| crystal | space group | system | theory | remark | result |
|---|---|---|---|---|---|
| Ag₂CdZrSe₄ | I4̄2m, No. 121 | - | ML-r2SCAN | - | static εr 9.9 |
| YAgW₂O₈ | P2/c, No. 13 | - | ML-r2SCAN+U | - | predicted E_gap 2.68 eV |
| stack of two MgAs₂O₄ monolayers | - | - | ML-r2SCAN+rVV10 | this method failed a lab check | work of separation 0.310 J m-2 |
| Si₀.₆₁Ca₀.₃₉O₀.₆₁₃N₀.₆₆₄ glass | - | - | ML-r2SCAN with HSE06's shift | a learned potential made the glass; this method failed a lab check | predicted optical gap E_opt from Tauc extrapolation 4.84 eV |
| Re(0001) coating on Ta₂C(011̄1) | - | - | ML-r2SCAN+rVV10 | this method failed a lab check | work of separation 4.70 J m-2 |
| ZrGeSi | C2/c, No. 15 | Ge and Si on each other's sites, charge: 0 | ML-r2SCAN | - | defect formation energy E_form of a closely spaced antisite pair 0.00 eV |
| Cr₅Pd | Cmmm, No. 65 | - | ML-r2SCAN | - | shear elastic modulus 86 GPa |
| 3C-SiC(110) with a ZrNi₃ overlayer | - | - | ML-r2SCAN with HSE06 band edges | this method failed a lab check | φBn 0.62 eV |
| TiOBrH | C2/m, No. 12 | temperature: 300 | ML-r2SCAN+rVV10 | - | κL (avg., isotopically pure, 300 K, r2SCAN-BTE) 7.0 W m⁻¹ K⁻¹ |
| BaHfTeSe₅ | P1, No. 1 | - | ML-r2SCAN+rVV10 | - | formation energy from the elements -1.19 eV atom⁻¹ |
| Al₃Cd₃₀In₂Sb₂₀Br₁₅ (111) surface | Fm3̄m, No. 225 | - | ML-r2SCAN+rVV10 | - | VBM depth below vacuum 5.22 eV |
| Ta host with Y solute at T = 600 K | - | - | ML-r2SCAN | - | grain boundary segregation free energy -0.96 eV |
| BaZnSnS₄ | Fdd2, No. 43 | point defect Al_Sn, at the chemical potential limit most favorable to the defect | ML-r2SCAN+rVV10 with HSE06 band edges | further charges may be stable | formation energy with the Fermi level at midgap 0.19 eV |
| RbH(110) [Fm3̄m] covered by BiO₂(100) [C2/c], fit 3 | - | - | ML-r2SCAN+rVV10 | this method failed a lab check | work of separation 1.00 J m-2 |
| BeNbAlInF₁₁ | P1, No. 1 | - | ML-r2SCAN | without LO-TO splitting | highest optical phonon frequency at Γ 863 cm^-1 |
| Fm-3m CdF2(111) on R-3m Ba2PCl(10-14) | - | - | ML-r2SCAN+rVV10 with HSE06 band edges | - | valence band offset (CdF₂ relative to Ba₂PCl) -4.61 eV |
| a-SiO₂/a-HfO₂ interface with Li–La oxide interlayer (cation ratio 75:25) | - | - | ML-r2SCAN | a learned potential made the glass; this method failed a lab check; the HfO2 is largely crystalline | Vth shift -0.836 V |
| Cd(0001)/1L-SnSe junction | - | - | ML-r2SCAN+rVV10 | - | ideal work of separation (unrelaxed) 0.56 J m-2 |
| LiLa2HO3 | Immm | - | ML-HSE06 | - | high-frequency dielectric constant 4.66 |
| TmN(100) [Fm3̄m] with a CuBr(100) [F4̄3m] overlayer | - | - | ML-r2SCAN+rVV10 with HSE06 band edges | 4f levels left out | valence band offset (CuBr relative to TmN) -0.37 eV |
| amorphous Al88B12 oxide | - | - | ML-r2SCAN+rVV10 | a learned potential made the glass | Young modulus 153 GPa |
| K₃Zn₂MnF₉ | P4/mmm, No. 123 | - | ML-r2SCAN+U | without LO-TO splitting | highest optical phonon frequency at Γ 513 cm^-1 |
| NiPd5 | P-62m | - | ML-PBEsol | - | electrical resistivity at 300 K 9.8 μΩ cm |
| Na₂HgCrCl₇ | Imma, No. 74 | - | ML-r2SCAN | - | formation energy from the elements -1.52 eV atom⁻¹ |
| 75GeO₂·25Al₂O₃ glass | - | - | ML-r2SCAN+rVV10 | a learned potential made the glass | Young modulus 82 GPa |
| Sr₃Cu₂Fe₂O₅Se₂ | I4/mmm, No. 139 | - | ML-r2SCAN and PBEsol+U | - | static εr 24.6 |
| Na4Cd2Sn2SeS7 | P1 | - | ML-r2SCAN+rVV10 | - | shear elastic modulus 9.6 GPa |
| ZnSe(001) with a Sm overlayer | - | - | ML-r2SCAN with HSE06 band edges | this method failed a lab check; 4f levels left out | φBn 0.33 eV |
| AgZn₂GaS₄ (001) surface | I4̄2m, No. 121 | - | ML-r2SCAN+rVV10 | - | VBM depth below vacuum 5.86 eV |
| ZrC(100) [Fm3̄m] covered by W(110) [Im3̄m], fit 2 | - | - | ML-r2SCAN+rVV10 | this method failed a lab check | work of separation 3.71 J m-2 |
| Ru(0001)/1L-α-In₂Se₃ (octahedral In down) junction | - | - | ML-r2SCAN+rVV10 with HSE06 band edges | this method failed a lab check | φBn -0.34 eV |
| monolayer antimonene on Co(10-10) | - | - | ML-r2SCAN+rVV10 with HSE06 band edges | this method failed a lab check | φBn 0.90 eV |